Estimated by a model fitted to DFT

compound & method & remark & interface separation energy [J/m²] \\
\hline
tetragonal NbPd3(001)/orthorhombic Sb2Se3(100) stack & ML-estimated r2SCAN+rVV10 & this method failed a lab check: work of separation & 2.4 \\
Pm-3m Ti3InN(110) on Pm-3m ScAl3(110) & ML-estimated r2SCAN+rVV10 & - & 4.4 \\